| compound | space group | functional | vib. free energy (100 K) [meV per atom] |
|---|---|---|---|
| Bi4Se5S | Cm | ML-r2SCAN+rVV10 | 11.0 |